Estimated by a model fitted to DFT

formula	functional	remark	work of separation [J/m²]
BaTe (100)/Sc2S3 (001) junction	ML-r2SCAN+rVV10	-	0.8
WSi2 (101)/BaCu2Se2 (001) junction	ML-r2SCAN+rVV10	this method failed a lab check: work of separation	2.08
P63/mmc Lu(10-10) on Fd-3m YIr2(100)	ML-r2SCAN+rVV10	-	4.48
NiSi (011)–Co (0001) interface	ML-r2SCAN+rVV10	this method has passed no lab check, and failed one on pairs that react	3.53
Cs (111)/Li (110) junction	ML-r2SCAN+rVV10	-	0.31
Al (110)/TiB (101) junction	ML-r2SCAN+rVV10	-	3.42
Au (100)/YZn (100) junction	ML-r2SCAN+rVV10	-	3.42
Ga (001)/Sr (0001) junction	ML-r2SCAN+rVV10	-	2.15
MgAu (110)/Ca3SnO (100) junction	ML-r2SCAN+rVV10	this method failed a lab check: work of separation	1.07
Mo2N (101)/YGe (010) junction	ML-r2SCAN+rVV10	-	3.27
Gd2BiO2 (101)/Pd20Te7 (11-20) junction	ML-r2SCAN+rVV10	-	1.51
Im-3m Li(111) on P-3m1 Ti2O(0001)	ML-r2SCAN+rVV10	-	2.7
F-43m ZnSe(100) on P4/nmm LiOH(001)	ML-r2SCAN+rVV10	-	0.32
MoSi2 (001)–Ce (001) interface	ML-r2SCAN+rVV10	this method has passed no lab check, and failed one on pairs that react	3.4
ZnSe (110)/Cu3TaS4 (110) junction	ML-r2SCAN+rVV10	-	0.73
Ti3AlC2 (0001)/MnSb (10-11) junction	ML-r2SCAN+rVV10	-	3.45
TiRu (111)/SnO (001) junction	ML-r2SCAN+rVV10	this method failed a lab check: work of separation	1.98
TaB2 (10-11)/CaMg2Bi2 (0001) junction	ML-r2SCAN+rVV10	this method failed a lab check: work of separation	1.32
Cmcm HfGe2(001) on Fm-3m MgSe(100)	ML-r2SCAN+rVV10	this method failed a lab check: work of separation	0.91
TiSb2 (101)/HoAs (100) junction	ML-r2SCAN+rVV10	-	0.98
Ta2Se (001)/Y2C (0001) junction	ML-r2SCAN+rVV10	-	1.81
Ni (100)/cubic ZrO2 (110) junction	ML-r2SCAN+rVV10	this method failed a lab check: work of separation	1.94
Ta2B (101)/TiAl3 (001) junction	ML-r2SCAN+rVV10	-	4.22
Nb2AlC (0001)/TbMg (100) junction	ML-r2SCAN+rVV10	-	3.16
Pd4Se (110)/Si (110) junction	ML-r2SCAN+rVV10	this method failed a lab check: work of separation	3.93
SiC (110) (F-43m)/KCl (100) junction	ML-r2SCAN+rVV10	-	0.7
Nb3Au (110)/NdZn (110) junction	ML-r2SCAN+rVV10	-	3.22
Ni3P (100)/NaI (100) junction	ML-r2SCAN+rVV10	this method failed a lab check: work of separation	0.88
Ia-3 La2O3(110) on P-4m2 AlGaAs2(112) [zincblende (110)]	ML-r2SCAN+rVV10	-	1.61
R-3m Bi(0001) on F-43m InSb(111)A	ML-r2SCAN+rVV10	this method failed a lab check: work of separation	0.54
Ti (0001)/Ba2TiO4 (001) junction	ML-r2SCAN+rVV10	this method failed a lab check: work of separation	1.5
TaNi3 (010)/NbRu (101) junction	ML-r2SCAN+rVV10	-	5.22